## two-layer BiAsO4
ML-r²SCAN+rVV10 results
remark: this method failed a lab check
interlayer separation energy: 0.437 J/m2

## two-layer Ba2RhO3Br
ML-r²SCAN+rVV10 results
remark: this method failed a lab check
interlayer separation energy: 0.337 J/m2

## two-layer TaCoTe2
ML-r²SCAN+rVV10 results
remark: this method failed a lab check
interlayer separation energy: 0.372 J/m2

## two-layer PbAs2Se4
ML-r²SCAN+rVV10 results
remark: this method failed a lab check
interlayer separation energy: 0.323 J/m2